Estimated by a model fitted to DFT

compound & functional & remark & result \\
\hline
trigonal Sb2Te (0001) deposited on cubic TiC (100) & surrogate r²SCAN+rVV10 & - & ideal work of separation (W_sep) 0.7 J/m^2 \\
tetragonal TiAl (110) deposited on C15 YRh2 (100) & surrogate r²SCAN+rVV10 & - & ideal work of separation (W_sep) 3.7 J/m^2 \\
Fm-3m PbSe(100) on P-3m1 BaMg2As2(10-11) & surrogate r²SCAN+rVV10 & - & ideal work of separation (W_sep) 0.8 J/m^2 \\
cubic YPt3 (111) deposited on cubic BaNbO3 (110) & surrogate r²SCAN+rVV10 & - & ideal work of separation (W_sep) 1.8 J/m^2 \\
tetragonal BaCu2O2 (100) deposited on rhombohedral RbLuO2 (0001) & surrogate r²SCAN+rVV10 & - & ideal work of separation (W_sep) 0.4 J/m^2 \\
cubic ZrC (100) deposited on tetragonal W5Si3 (110) & surrogate r²SCAN+rVV10 & - & ideal work of separation (W_sep) 3.9 J/m^2 \\
Fddd TiSi2(010) on F-43m ZnTe(111)A & surrogate r²SCAN+rVV10 & this method failed a lab check: work of separation & ideal work of separation (W_sep) 1 J/m^2 \\
Fm-3m CaS(100) on P-4m2 Ga2AsP(001) [zincblende (100)] & surrogate r²SCAN+rVV10 & - & ideal work of separation (W_sep) 0.8 J/m^2 \\
Ru(0001) on Bi2O3(010) (bismite structure) & surrogate r²SCAN+rVV10 & this method failed a lab check: a work of adhesion's change between two substrates & separation work 1.2 J/m^2 \\
Pb (111) bonded to Ti5Si3 (10−10) (Mn5Si3 type) & surrogate r²SCAN+rVV10 & this method has passed no lab check, and failed one on pairs that react & separation work 1.6 J/m^2 \\
tetragonal HgCdTe2 (001) [zincblende (100)] deposited on tetragonal PdS (001) & surrogate r²SCAN+rVV10 & - & ideal work of separation (W_sep) 0.7 J/m^2 \\
hexagonal Zr (10-11) deposited on orthorhombic ZrSi (001) & surrogate r²SCAN+rVV10 & - & ideal work of separation (W_sep) 3.3 J/m^2 \\